This document contains no calculations or measurements, only machine-learned estimates of what each named method would give. Some random noise has been added.

Property: segregation energy (minimum dopant energy over interface sites minus its energy within the semiconductor); system: a single S atom replacing Si at the SiGe(001) face beneath a layer of ZrGe (FeB type) (remark: an idealized interface); ML-predicted r2SCAN value: about -2.7 eV.
According to ML-predicted r2SCAN, the interface segregation energy for an extra Fe atom between lattice sites at the interface of SiGe(110) with an overlayer of Mo3Ge (remark: an idealized interface) equals -2.5 eV.
Estimated energy of segregation (dopant at the optimal interface site minus dopant in the semiconductor) for Be on SiGe(001) with a single Pd interstitial at the interface (remark: an idealized interface) (ML-predicted r2SCAN): about -2.1 eV.
When the Sc_i defect in the interfacial region of Y/Si(001) (remark: an idealized interface) is treated with ML-predicted r2SCAN, the interfacial dopant segregation energy is -1.79 eV.
Within ML-predicted r2SCAN, the interfacial segregation energy for Zn at an interstitial site placed at the NiSi2 (fluorite type)-on-Ge(001) interface (remark: an idealized interface) comes to -2.67 eV.
We consider a single Co interstitial at the interface of Sr (fcc) on Ge(001) (remark: an idealized interface), for which the ML-predicted r2SCAN segregation energy is about -1.5 eV.
The segregation energy (final minus initial energy as the dopant leaves the semiconductor interior for the best interface site) obtained with ML-predicted r2SCAN for the Rh2Si/Si(110) heterointerface hosting a single H interstitial (remark: an idealized interface) is -1.24 eV.
The ML-predicted r2SCAN data give the segregation energy per dopant atom for W (bcc) on Si(111) with the Cu_i defect at the interface (remark: an idealized interface) as -1.0 eV.
System: Cl at an interstitial site at an interface site in the Ta5Si3/Si(111) stack (remark: an idealized interface); functional: ML-predicted r2SCAN; interface segregation energy: -1.5 eV.
The ML-predicted r2SCAN result for the energy of segregation (dopant at the optimal interface site minus dopant in the semiconductor) of the Be_Si substitutional defect at the interface that Si(001) forms with PtSn2 (remark: an idealized interface) is -2.21 eV.
